Rough figures, taken from calculations and perturbed at random

We ran approximate HSE06 on Hf on Al's site next to La on Al's site in α-Al2O3 and found that its complex binding energy for total charge +2 is 0.24 eV.